These calculated values have been blurred a little, so none is exact

1. 4H-SiC (P63mc), Ge on Si's site next to Ti on Si's site: approximate HSE (0/−) acceptor level above the valence band 3.17 eV
2. ferroelectric orthorhombic HfO2, substitutional La impurity at the Hf site next to a substitutional Y impurity at the Hf site: approximate HSE (remark: the host may rearrange around La_Hf–Y_Hf(+2); the host may rearrange around La_Hf–Y_Hf(+1)) (2+/+) double donor level above the valence band 0.92 eV